crystal, space group, functional, bulk modulus of elasticity [GPa]
PdPtSc2, P21/m, ML-DFT-r2SCAN, 126